Compound	Space group	System	Theory	Remark	Result
Zn4InGa7Se8S8	P-1	Cl substitutional on S	ML-DD-RSH-CAM	further charges may be stable	E(+/0) - E_VBM 2.65 eV
amorphous As16Te53Se31	-	-	ML-r2SCAN+D3	a learned potential made the glass	form. energy 0.08 eV per atom
tetragonal MoO2(100) deposited on tetragonal GeO2(100)	-	-	ML-r2SCAN+rVV10 with HSE06 band edges	this method failed a lab check	Schottky barrier to the conduction band 0.90 eV
Y6Al5In2Ga3	Cmcm	(010) surface	ML-DFT-r2SCAN	-	work function 3.33 eV
Ca2(O2)F5	Cmmm	-	ML-DFT-r2SCAN	-	hole mass 7.6 m₀
Cu31CdO32	Pm-3m	-	ML-DFT-r2SCAN	-	average linear thermal expansivity at T = 300 K 6.6 10⁻⁶/K
Al12Si4B3	P-6m2	-	ML-DFT-r2SCAN	-	average linear thermal expansivity at T = 300 K 13.8 10⁻⁶/K
LuSi on GaN(0001)	-	-	ML-DFT-r2SCAN	-	interface energy E_int 0.12 J m⁻²